Estimated by a model fitted to DFT

* 2H-tungsten(IV) selenide [P63/mmc, No. 194], Mg-vacancy pair (Mg_W–V_Se): ML-estimated HSE (remark: shallow levels aren't counted) transition level above valence band (-1/-2) 1.03 eV
* diamond (carbon), Pt-Sn pair (Pt_C–Sn_C): estimated HSE (remark: shallow levels aren't counted) transition level above valence band (0/-1) 3.23 eV
* monoclinic HfO2 [P21/c], C on O's site next to Fe on Hf's site: ML-predicted HSE (remark: shallow levels aren't counted) transition level above valence band (+1/0) 3.37 eV
* elemental silicon-I, Cu in an interstitial position adjacent to vanadium in an interstitial position: ML-HSE (remark: shallow levels aren't counted) transition level above valence band (+2/+1) 0.48 eV
* α-quartz SiO2 [P3221], Se on O's site next to Zn on Si's site: ML-HSE (remark: shallow levels aren't counted) transition level above valence band (0/-1) 3.3 eV
* monoclinic indium gallium zinc oxide [P2/m, No. 10], Ag-Co pair (Ag_Zn–Co_i), an ordered alloy: estimated HSE (remark: shallow levels aren't counted) transition level above valence band (+1/0) 2.34 eV
* alpha-beryllia, Ga-F pair (Ga_Be–F_i): surrogate HSE (remark: shallow levels aren't counted) transition level above valence band (-2/-4) 9.25 eV
* hexagonal lanthanum(III) oxide, S-vacancy pair (S_O–V_O): ML-estimated HSE (remark: shallow levels aren't counted) transition level above valence band (+6/+4) 1.11 eV
* zircon-type ZrSiO4, F-Y pair (F_O–Y_Zr): ML-estimated HSE (remark: shallow levels aren't counted) transition level above valence band (0/-2) 5.79 eV
* wurtzite AlN [P63mc], Zn on Al's site next to interstitial O: ML-HSE (remark: shallow levels aren't counted) transition level above valence band (0/-1) 1.35 eV
* alpha-aluminium oxide, B-W pair (B_Al–W_Al): ML-predicted HSE (remark: shallow levels aren't counted) transition level above valence band (-3/-4) 8.01 eV
* 4H-carborundum, Cl-O pair (Cl_Si–O_i): ML-predicted HSE (remark: shallow levels aren't counted) transition level above valence band (0/-1) 2.72 eV
* monoclinic zirconium oxide, Fe-Si pair (Fe_Zr–Si_Zr): ML-HSE (remark: shallow levels aren't counted) transition level above valence band (+3/+2) 0.23 eV
* wurtzite gallium(III) nitride, vacancy-O pair (V_Ga–O_i): estimated HSE (remark: shallow levels aren't counted) transition level above valence band (+2/+1) 0.21 eV
* fluorite calcium difluoride, Ge-Ge pair (Ge_Ca–Ge_Ca): ML-HSE (remark: shallow levels aren't counted) transition level above valence band (+4/+2) 3.88 eV
* cubic gallium(III) phosphide, N-Ni pair (N_i–Ni_i): ML-predicted HSE (remark: shallow levels aren't counted) transition level above valence band (+1/0) 0.74 eV
* ceria (CeO2) [Fm-3m], defect pair of substitutional tin on the cerium site and substitutional copper on the cerium site: estimated HSE (remark: shallow levels aren't counted) transition level above valence band (-3/-4) 3.5 eV
* monoclinic ordered Hf0.5Zr0.5O2 [Pc, No. 7], Al-W pair (Al_Zr–W_Hf), an ordered alloy: estimated HSE (remark: shallow levels aren't counted) transition level above valence band (-1/-2) 4.86 eV
* sinoite (disilicon dinitride oxide), F-Ta pair (F_O–Ta_Si): ML-HSE (remark: shallow levels aren't counted) transition level above valence band (+2/0) 2.58 eV
* zincblende Si0.5Ge0.5, Cd-Cu pair (Cd_Si–Cu_i), an ordered alloy: ML-predicted HSE (remark: shallow levels aren't counted) transition level above valence band (0/-1) 0.28 eV
* zincblende zinc(II) selenide, As-Cd pair (As_Se–Cd_Zn): surrogate HSE (remark: shallow levels aren't counted) transition level above valence band (0/-1) 0.61 eV
* cubic boron nitride [F-43m, No. 216], Be-Sb pair (Be_B–Sb_B): surrogate HSE (remark: shallow levels aren't counted) transition level above valence band (+1/0) 4.45 eV
* C-type yttrium(III) oxide, Fe-vacancy pair (Fe_Y–V_O): surrogate HSE (remark: shallow levels aren't counted) transition level above valence band (-1/-2) 5.21 eV
* ZB indium(III) phosphide, W-vacancy pair (W_In–V_In): ML-HSE (remark: shallow levels aren't counted) transition level above valence band (+1/0) 0.26 eV